Learned estimates of DFT results for possibly hypothetical materials

At the ML-DFT-r2SCAN level, a (101) slab of Co1 Cu2 Fe2 Pt1 (P4/mmm, No. 123) shows a work function of 4.42 eV.

At the ML-DFT-r2SCAN level, O6 Pt2 Sn1 (C2/c, No. 15) shows an electronic permittivity by r2SCAN of 6.65.